Surrogate-model predictions

compound; theory; remark; work of separation [J/m²]
CoSn(0001) [P6/mmm] on a VIr3(111) [Pm-3m] substrate; surrogate r2SCAN+rVV10; -; 5.25
CuSe2(101) [Pnnm] on a MnO2(100) [P42/mnm] substrate; surrogate r2SCAN+rVV10; this method failed a lab check: work of separation; 0.67
Ge(111) [Fd-3m] on a GaAs(111)A [F-43m] substrate; surrogate r2SCAN+rVV10; -; 1.51
Ga(001) [Cmce] on an YB2(11-20) [P6/mmm] substrate; surrogate r2SCAN+rVV10; -; 2.42
Cmcm ZrGe2(010) on Cmc21 Bi2GeO5(100); surrogate r2SCAN+rVV10; this method failed a lab check: work of separation; 2.7
TaNi3(100) [Pmmn] on a Pb(100) [Fm-3m] substrate; surrogate r2SCAN+rVV10; -; 2.3
HfMo2(111) [Fd-3m] on a MoP(0001) [P-6m2] substrate; surrogate r2SCAN+rVV10; -; 6.25
PbS(100) [Fm-3m] on an AlN(10-10) [P63mc] substrate; surrogate r2SCAN+rVV10; -; 1.11
P-1 Ca2V2O7(101) on Cmc21 Si2N2O(110); surrogate r2SCAN+rVV10; -; 1.43
Pm-3m ScPd3(111) on P63/mmc WS2(0001); surrogate r2SCAN+rVV10; this method failed a lab check: work of separation; 1.16
scheelite-type HfGeO4(112) covered by Ca(111); surrogate r2SCAN+rVV10; this method failed a lab check: a work of adhesion's change between two substrates; 2.65
YSi2(103) [I41/amd] on a BP(110) [F-43m] substrate; surrogate r2SCAN+rVV10; this method failed a lab check: work of separation; 1.59
Lu(10-11) [P63/mmc] on a HgIn(10-14) [R-3m] substrate; surrogate r2SCAN+rVV10; -; 2.57
Cmcm Ca3VN3(001) on P3121 BeF2(10-11); surrogate r2SCAN+rVV10; -; 1.34
LaFeO3(100) [Pnma] on a CaF2(110) [Fm-3m] substrate; surrogate r2SCAN+rVV10; -; 1.07
Fm-3m VH2(111) on Pm-3n Nb3Sn(110); surrogate r2SCAN+rVV10; -; 3.62